Machine-learning estimates for real and hypothetical materials (not simulated directly)

When tetragonal FeIrTa$_2$O$_8$ (110) (P$\bar{4}$2$_1$m) is calculated with ML-r2SCAN, the valence band maximum below the vacuum level is 5.83 eV. When Al3Sc(111) on SiO2(0001) (quartz structure) is calculated with ML-r2SCAN+rVV10 with HSE06 band edges, the electron Schottky barrier is 2.26 eV. When the junction between β-Ga$_{0.5}$Al$_{1.5}$O$_3$ and β-Al$_{0.25}$In$_{0.25}$Ga$_{1.5}$O$_3$, (001) orientation, at the in-plane lattice constant of β-Ga$_2$O$_3$ is calculated with an ML model of a dielectric-dependent hybrid + spin-orbit coupling (remark: this method failed a lab check), the VBM of β-Al$_{1.5}$Ga$_{0.5}$O$_3$ relative to β-Al$_{0.25}$In$_{0.25}$Ga$_{1.5}$O$_3$ is -0.28 eV. When KGaHgSe4 (P21/c) is calculated with ML-r2SCAN+rVV10, the hole mass is 1.51 m₀. We ran ML-r2SCAN+rVV10 on a CuAu(101)/lithium aluminate (100) stack (remark: this method failed a lab check) and found that its ideal work of separation is 0.55 J/m². When monoclinic Ba$_3$H$_2$F$_8$ (C2/m) is calculated with ML-r2SCAN+U, the K$_0$ is 43.5 GPa. We ran ML-r2SCAN on orthorhombic VRe$_2$Se$_4$ (Ccc2) and found that its formation energy from the elements is -0.53 eV atom⁻¹. When tetragonal Zn$_2$RhIn (P4/mmm) is calculated with ML-r2SCAN, quasi-harmonic to first order, the r²SCAN orientation-averaged coefficient of linear thermal expansion at 300 K is 17.2 10⁻⁶/K. When a gallium germanium telluride (0001)/aluminum nitride (10$\bar{1}$0) junction is calculated with ML-r2SCAN+rVV10 (remark: this method failed a lab check), the ideal work of separation is 0.39 J/m². When orthorhombic LaPrCr$_2$O$_6$ (Pmc2$_1$) is calculated with ML-r2SCAN, the average linear thermal expansivity at T = 300 K is 7.3 10⁻⁶/K. When rhombohedral NiMnTeS (R3m) is calculated with ML-r2SCAN+rVV10, the K$_0$ is 36.2 GPa. When TiNb$_3$O$_6$(11$\bar{2}$0) on top of molybdenum diselenide (0001) is calculated with ML-r2SCAN+rVV10 with HSE06 band edges, the VBM of TiNb$_3$O$_6$ relative to MoSe$_2$ is -0.06 eV.